# Machine-learning estimates for known or invented materials (not first-principles results)

[ML-DFT (r2SCAN)] BaSi2Te5 (space group #11): m_h* = 0.77 mₑ
[ML-r2SCAN+rVV10] CdGa2Te4 (space group #63), at 300 K: lattice thermal conductivity κ_pure of isotopically pure material = 2.24 W/mK
[ML-r2SCAN+rVV10] Gd3BiO3(100) on top of InGaN2(100) [wurtzite (11-20)] (remark: this method failed a lab check): work of separation W_sep = 1.71 J/m²
[ML-DFT (r2SCAN)] Cu4MgO3 (space group #25): predicted VBM–CBM gap = 0.00 eV